Predictions of a model fitted to DFT for known or invented materials (not simulated directly).

When Be3O4Br2 (space group Pna2_1) is calculated with ML-HSE06+D3, the predicted E_gap is 3.9 eV.